{"formula": "Hf15Mn8Al5Fe12", "sg": "C2/m", "xc": "ML-r2SCAN meta-GGA", "plasma frequency [eV]": 1.61}
{"formula": "O5Sb3Se2Tm", "sg": "R-3, No. 148", "xc": "ML-rev-vdW-DF2", "remark": "4f levels left out", "predicted band gap [eV]": 1.04}
{"formula": "PtW", "sg": "R-3m, No. 166", "case": "(0001) slab", "xc": "ML-r2SCAN meta-GGA", "work function [eV]": 5.06}
{"formula": "amorphous Si0.9Hf0.1O1.22N0.52 on GaN", "xc": "ML-r2SCAN with hybrid band edges", "remark": "a learned potential made the glass; this method failed a lab check", "electron barrier [eV]": 3.14}
{"formula": "Pd", "sg": "Fm-3m", "case": "dilute Te solute", "xc": "ML-r2SCAN meta-GGA", "heat of solution from its element [eV]": -0.84}
{"formula": "Cu3Y2Zn14", "sg": "R-3m, No. 166", "case": "(01-111) slab", "xc": "ML-r2SCAN meta-GGA", "surface energy [J/m²]": 1.37}
{"formula": "CaSbF7", "sg": "P-1", "xc": "ML-r2SCAN and r2SCAN+rVV10", "static dielectric constant": 5.87}
{"formula": "Ti2CCl2–1L-ZrSe2 interface", "xc": "ML-r2SCAN+rVV10 with HSE06 band edges", "remark": "this method failed a lab check", "electron barrier [eV]": 0.23}
{"formula": "AlxGa1−xP (x = 0.3125)/AlxGa1−xP (x = 0.6875) heterojunction, (001) orientation, at the in-plane lattice constant of GaAs", "xc": "ML-HSE06+SOC", "remark": "this method failed a lab check", "hole barrier from the first layer into the second [eV]": 0.23}
{"formula": "Ca4Ge2KO11V", "sg": "C2/c, No. 15", "case": "(31-1) slab", "xc": "ML-r2SCAN meta-GGA", "ionization potential [eV]": 5.42}
{"formula": "Nb2O5(100)–CuPd(110) interface", "xc": "ML-r2SCAN+rVV10 with HSE06 band edges", "electron barrier [eV]": 0.46}
{"formula": "Bi3ClS4", "sg": "C2/m, No. 12", "xc": "ML-r2SCAN+rVV10", "mean electron effective mass [electron masses]": 0.31}
{"formula": "InF3(10-14) with a BaF2(110) overlayer, coincidence cell 2", "xc": "ML-r2SCAN+rVV10", "remark": "this method failed a lab check", "work of separation [J/m²]": 0.96}
{"formula": "Ca4Ti3O10", "sg": "I4/mmm", "xc": "ML-HSE06 hybrid DFT", "predicted band gap [eV]": 3.46}
{"formula": "amorphous B54Ti46 oxide", "xc": "ML-r2SCAN+rVV10", "remark": "a learned potential made the glass", "density [g/cm³]": 2.91}
{"formula": "Hf4NaS8", "sg": "F-43m, No. 216", "xc": "ML-r2SCAN meta-GGA", "plasma frequency [eV]": 2.04}
{"formula": "Ba4MgO12Ru3", "sg": "Im-3m, No. 229", "xc": "ML-r2SCAN meta-GGA", "formation energy [eV per atom]": -2.24}
{"formula": "HfSc5N4", "sg": "P4/mmm", "xc": "ML-r2SCAN meta-GGA", "resistivity at 300 K [μΩ cm]": 31.2}
{"formula": "CaMoO4", "sg": "I41/a", "xc": "ML-HSE06 hybrid DFT", "electronic permittivity": 3.61}
{"formula": "La5Si3–4H-SiC(000-1) interface", "xc": "ML-r2SCAN with HSE06 band edges", "remark": "this method failed a lab check", "electron barrier [eV]": 2.05}
{"formula": "BaH6Zn2", "sg": "P4/mmm, No. 123", "xc": "ML-r2SCAN meta-GGA", "electronic permittivity by r2SCAN": 4.52}
{"formula": "I4/mmm Ba4Sb2O(001) on Fm-3m HoN(100)", "xc": "ML-r2SCAN+rVV10", "remark": "this method failed a lab check", "work of separation [J/m²]": 0.60}
{"formula": "largely disordered BePt on amorphous HfO2", "xc": "ML-r2SCAN meta-GGA", "remark": "a learned potential made the glass; this method failed a lab check", "effective work function [eV]": 4.25}
{"formula": "Pb-terminated PbTiO3(100)–CuPd(110) interface", "xc": "ML-r2SCAN+rVV10", "remark": "this method failed a lab check", "work of separation [J/m²]": 1.08}